| formula | space group | system | theory | remark | result |
|---|---|---|---|---|---|
| Mg2Ge2As3Sb | C2 | (30-1) face, from the bulk band edges | ML-HSE06 | - | ionization energy 5.13 eV |
| amorphous Hf50Si31N19 oxynitride with 21% N | - | - | ML-r2SCAN with HSE06's shift | a learned potential made the glass; this method failed a lab check | predicted Tauc gap 4.17 eV |
| KInSiS4 | Cmcm | neutral S vacancy, S-rich | ML-r²SCAN | - | formation energy 2.01 eV |
| Y2PoSe2 | Immm | - | ML-r²SCAN | - | mean lattice thermal conductivity with one isotope of each element at 300 K by the Boltzmann equation in r2SCAN 3.8 W/(m K) |
| ScCo2Ge2 | I4/mmm | (105) face | ML-r²SCAN | - | surface energy 1.45 J/m2 |
| layered LiNbO2(0001)/hexagonal PrBr3(11-20) | - | - | ML-r2SCAN+rVV10 with HSE06 band edges | 4f levels left out | valence offset (film less substrate) 3.85 eV |
| fcc Au(100) on monoclinic ZnV2O6(001) | - | - | ML-r2SCAN+rVV10 with HSE06 band edges | this method failed a lab check | electron barrier 1.00 eV |
| Cs2Hg2PdF8 | C222 | - | ML-HSE06 | - | predicted band gap 3.11 eV |
| C10H21NO7 | P21 | - | ML-r2SCAN+rVV10 | - | mean electron effective mass 7.6 m_e |
| Zn2SiO4 | P4322 | Zn migration by the vacancy mechanism, charge: 2, path: the easiest | ML-HSE06 on a learned potential's paths | - | migration barrier 0.30 eV |
| B2MoO5 | Pnma | pair of Mo_B and B_Mo antisite defects, charge: 0 | ML-r2SCAN+U | - | energy to exchange two nearby atoms 2.98 eV |
| Ca2Pd4AlAs3 | P-4m2 | - | ML-r²SCAN | - | plasma frequency 4.30 eV |
| Sr4Ca3Zr3CS11 | P-1 | - | ML-r²SCAN | - | predicted band gap 0.84 eV |
| Ga0.75In0.25As/Ga0.25Al0.75As heterostructure (substrate: GaAs(001)) | - | - | ML-HSE06 with spin–orbit coupling | this method failed a lab check | hole barrier from the first layer into the second 0.53 eV |
| Mg2Zn3TeS4 | I-4m2 | Sm on Mg's site | ML-r2SCAN+rVV10 with HSE06 band edges | further charges may be stable; 4f levels left out | transition level above valence band (+1/0) 2.20 eV |
| amorphous Al69Ta26Si5 oxide | - | - | ML-r²SCAN | a learned potential made the glass | formation energy -3.06 eV/atom |
| MgTa2O6 | P321 | - | ML-HSE06 | - | predicted band gap 5.13 eV |
| a-Ba0.7B0.3O1.15–GaN interface | - | - | ML-r2SCAN with hybrid band edges | a learned potential made the glass; this method failed a lab check | electron barrier 1.38 eV |
| Pb3O2Br2 | C2/m | - | ML-r2SCAN+rVV10 | - | formation energy -1.22 eV/atom |
| AuCu3-type TmIn3(110)/paraelectric BaAl2O4(0001) | - | - | ML-r2SCAN+rVV10 | this method failed a lab check | work of separation 1.72 J/m² |
| Cd0.375Zn0.625Se/Cd0.6875Mg0.3125S0.875Se0.125 heterostructure (substrate: Zn0.625Cd0.375Se(001)) | - | - | ML-HSE06 with spin–orbit coupling | this method failed a lab check | electron barrier from the first layer into the second 0.01 eV |
| W4CoNiB4 | Pmmm | - | ML-r2SCAN, quasi-harmonic to first order | - | mean linear thermal expansion at 300 K by r2SCAN 5.5 10⁻⁶/K |
| Sn5SbTe4 | R-3m | - | ML-r2SCAN+rVV10 | - | bulk modulus 47.4 GPa |
| a-HfO2 with a W3Pd metal gate | - | - | ML-r²SCAN | a learned potential made the glass; this method failed a lab check | effective work function 4.06 eV |
| CaYCuTe2S | Cmcm | (011) surface, from the bulk band edges | ML-r²SCAN | - | ionization energy 5.28 eV |
| tetragonal BiOCl(001)/tetragonal PrSF(001) | - | - | ML-r2SCAN+rVV10 with HSE06 band edges | 4f levels left out | valence offset (film less substrate) -1.68 eV |
| PbNd2S4 | I-42d | (110) face | an ML model of the study of adsorption in HSE06+D4 (starting from r2SCAN+rVV10's structures) | - | adsorption energy of O by HSE06+D4 1.08 eV |
| Ta(110) deposited on Mo2C(101) (ζ-Fe2N type) | - | - | ML-r2SCAN+rVV10 | this method failed a lab check | work of separation 4.95 J/m² |
| Mn3V2Si3O12 | Ia-3d | neutral O vacancy, O-rich | ML-r2SCAN+U | - | formation energy 5.83 eV |
| PSc2TeO8 | Cmmm | - | ML-r²SCAN | - | plasma frequency 2.36 eV |
| 1L α-In2Se3 (tetrahedral In down)/Td-WTe2 | - | - | ML-r2SCAN+rVV10 | - | unrelaxed work of separation 0.24 J/m² |
| Ba3Pr6MgCo2S15 | I4/mcm | - | ML-HSE06+D3 | - | formation energy -2.04 eV/atom |